A machine-learned model estimated all of the following values to approximate the stated functional; they are not calculations or measurements. Some random noise has been added.

According to surrogate DFT-r2SCAN, the interfacial dopant segregation energy for an extra Ag atom between lattice sites at the interface of germanium(111) with an overlayer of silver (remark: an idealized interface) equals about -1.09 eV.
What does surrogate DFT-r2SCAN give for the solute segregation energy (energy with the dopant at its preferred interface site less that with it in the semiconductor) of the Si_Ge substitutional defect at the niobium diboride (AlB2 type)/germanium(100) interface (remark: an idealized interface)? -0.1 eV.
The predicted pairing energy (neutral pair from neutral constituents, positive = bound) for a nearest-neighbor Cl_Si–Nb_i pair in Si, using surrogate DFT-HSE06, is about 1.8 eV.
For the work of separation after relaxation of the CuPd(110)/tetragonal zirconia-structured hafnium oxide (101) interface after the addition of a sheet density of 4.5e14 O atoms per cm² (remark: not checked against measurements), surrogate DFT-r2SCAN yields 0.9 J/m^2.
We consider AgMg(110) in contact with lanthanum scandate (100) across an interface containing 5.5 Cl atoms per square nanometre (remark: not checked against measurements), for which the surrogate DFT-r2SCAN relaxed film-substrate work of separation is 0.95 J/m^2.
With the surrogate DFT-HSE06 functional, the interstitial-to-cluster binding energy for an interstitial Pd atom trapped by a vacancy with two Sb on neighbouring lattice sites in diamond cubic elemental silicon (Fd$\bar{3}$m) (remark: all defects neutral) works out to 3.0 eV.
Surrogate DFT-HSE06 E_bind (positive if bound) for neutral pair from neutral constituents for a carbon–niobium defect pair (C_As–Nb_Al) in AlAs: about 2.3 eV.
Within surrogate DFT-HSE06, the stepwise interstitial binding energy for the Li_i defect trapped by the dopant-decorated vacancy GaV in Ge (germanium) (remark: all defects neutral) comes to about 1.5 eV.
Surrogate DFT-r2SCAN predicts the relaxed work of adhesion for an overlayer of nickel monoaluminide (110) on N-terminated ε-TaN-structured tantalum nitride (11-21) with O at a dose of 4.3e14 cm^-2 at the buried interface (remark: not checked against measurements) to be 1.4 J/m^2.
Surrogate r2SCAN+rVV10 | iridium(001) on iridium oxide (101) with 12.9 atoms/nm² of S between them (remark: this method has passed no lab check, and failed one on pairs that react) | separation energy per unit area (after relaxation, impurity kept on the side that minimizes the energy) | 0.97 J/m^2
In surrogate DFT-r2SCAN, the bulk-to-interface segregation energy associated with a single Mg atom replacing Si sitting between the potassium film and the silicon(100) surface (remark: an idealized interface) is -2.3 eV.
Within surrogate DFT-r2SCAN, the work of separation for the titanium(0001)/lanthanum scandate (010) junction incorporating an amount of N equivalent to 1/2 ML (remark: not checked against measurements) comes to 2.4 J/m^2.
The predicted binding energy Eb (neutral defects, isolated defects minus complex) for a Cd-on-B substitution neighboring a Nb interstitial defect in h-boron nitride, using surrogate DFT-HSE06, is 5.3 eV.
As for molybdenum(110) on TaN-terminated ditantalum nitride (11-21) with 7.8 atoms of N per square nanometre trapped beneath the film (remark: this method has passed no lab check, and failed one on pairs that react), the relaxed separation work (lower of the values for leaving the impurity on the film or on the substrate) with surrogate r2SCAN+rVV10 comes out at 3.93 J/m^2.
